Machine-learning estimates, not calculations

1. α-quartz SiO2, Ca_Si-Mg_Si pair: estimated HSE06 binding energy evaluated at the valence band's top 1.3 eV
2. C (Fd-3m), complex of an interstitial F atom and the Cl_i defect at nearest-neighbour separation: ML-HSE06 fixed-charge binding energy (q = 0) 2.46 eV
3. 2H-MoS2 (P63/mmc), P_Mo-W_Mo complex: ML-predicted HSE06 defect-pair binding energy for P_Mo(-1) + W_Mo(0) → P_Mo–W_Mo(-1) -0.09 eV
4. monoclinic HfO2, La on Hf's site next to interstitial Ni: ML-HSE06 binding energy associated with La_Hf(-1) + Ni_i(+1) → La_Hf–Ni_i(0) 0.51 eV